Rough figures, taken from calculations and perturbed at random

HfO2 (space group Pca21), N on O's site next to Sr on Hf's site by approximate HSE06 hybrid DFT => transition level ε(+1/0) measured from the VBM 1.79 eV